Y2RuRhAl (space group No. 44) | ML-r2SCAN meta-GGA | C_abs/V of a small sphere in water (400–700 nm) 14.6 μm²/μm³
Zn2Be3GeSi4N10 (space group Pmc21) | ML-HSE06 hybrid DFT | crystal density 4.32 g/cm^3